Estimated by a model fitted to DFT

Task: estimate the surrogate r2SCAN result for diffusion of interstitial Au in yttrium oxyfluoride (YOF) in R3̄m, rhombohedral (rhombohedral, q = -1).
Answer: migration barrier 1.46 eV